ML-r2SCAN+rVV10 gives the (110) surface of YbSi2 (space group I41/amd) an E_surf of 1.09 J/m².
ML-r2SCAN+rVV10 predicts that the (110) facet of cubic Tm3Cu3Bi4 (space group I-43d) has an E_surf of 1.19 J/m².
ML-r2SCAN+rVV10 predicts that the (100) facet of orthorhombic calcium chloride (space group Pnma) has an E_surf of 0.39 J/m².
ML-r2SCAN gives the (110) facet of tetragonal PbGeS4 (space group I4_1md) an E_surf of 0.16 J/m².
ML-r2SCAN+rVV10 predicts that the (013) surface of NiNa2Te3 (space group Immm) has an E_surf of 0.37 J/m².
ML-r2SCAN gives the (001) surface of Ta4MoFe3 (space group I4/mmm) an E_surf of 2.89 J/m².
ML-r2SCAN predicts that the (112) facet of tetragonal aluminum tantalate (space group I-4) has an E_surf of 1.03 J/m².
ML-r2SCAN gives the (010) facet of orthorhombic I2Li2As2O7 (space group Imm2) an E_surf of 0.30 J/m².
ML-r2SCAN gives the (111) surface of Lu3In5 (space group Fdd2) an E_surf of 0.96 J/m².
ML-r2SCAN predicts that the (01-12) facet of rhombohedral Ca2Ga2GeO7 (space group R32) has an E_surf of 1.07 J/m².
ML-r2SCAN gives the (102) facet of tetragonal Nb3Al2Ge2Pt13 (space group P4_2/n) an E_surf of 1.69 J/m².
ML-r2SCAN+rVV10 predicts that the (10-12) facet of hexagonal RbPrCdS3 (space group P6_3mc) has an E_surf of 0.62 J/m².
ML-r2SCAN gives the (112) facet of orthorhombic SrMg2S3 (space group Immm) an E_surf of 0.56 J/m².
ML-r2SCAN gives the (100) surface of La4CS2 (space group Cmcm) an E_surf of 0.84 J/m².
ML-r2SCAN predicts that the (201) facet of orthorhombic Ge2IrO6 (space group Cmmm) has an E_surf of 1.37 J/m².
ML-r2SCAN predicts that the (001) surface of GeSi2Se6 (space group I-42d) has an E_surf of 0.47 J/m².